ML-r2SCAN+rVV10 gives amorphous Hf6Si6S58Te30 (remark: a learned potential made the glass) a density of 3.79 g/cm^3. ML-r2SCAN+rVV10 predicts that amorphous Si0.08Se0.45S0.47 (remark: a learned potential made the glass) has a density of 2.99 g/cm^3.